Pb(100) contact to 1L MoTe₂ | ML-r2SCAN+rVV10 with HSE06 band edges (remark: this method failed a lab check) | electron barrier: 0.47 eV
Ba₈Sr₂InIr₁₅Ru₃W₁₄(100) slab in Cm, monoclinic | ML-BEEF-vdW, on RPBE's structures | adsorption energy of O by BEEF-vdW: -1.25 eV
ordered InAs₀.₅P₀.₅ in R3m, rhombohedral, H interstitial defect (Hᵢ) | ML-r2SCAN+rVV10 with HSE06 band edges (remark: further charges may be stable) | transition level above valence band (+1/0): 0.82 eV
Ba₂NiIrO₆ in P2₁/c, monoclinic, single Ir ↔ Ni site swap, charge: 0 | ML-r2SCAN+U | energy to exchange two nearby atoms: 2.76 eV
MnZr₆I₁₂ in P1, triclinic | ML-r2SCAN+rVV10 | shear modulus: 13.9 GPa
Ag2SnTeSe2 in Imm2 | ML-DFT (r2SCAN) | bulk modulus: 45.1 GPa
Sn₂PtGa₁₀ in Fm3̄m, cubic | ML-DFT (r2SCAN) | formation energy: -0.05 eV per atom
P63mc MgTe(10-10) on Fm-3m CrN(100) | ML-r2SCAN+rVV10 with HSE06 band edges | valence offset (film less substrate): -0.11 eV